Predictions of a model fitted to DFT for known or invented materials (not simulated directly):

ML-r2SCAN with HSE06 band edges run on LiGeSnP₃ in Cm, no. 8, point defect v_{Li} (remark: further charges may be stable) finished: transition level above valence band (0/-1) = 0.15 eV
ML-r2SCAN with HSE06 band edges run on ZnSb (zinc monoantimonide) in Pbca, no. 61, point defect In_{Sb} (remark: further charges may be stable) finished: transition level above valence band (0/-1) = 0.04 eV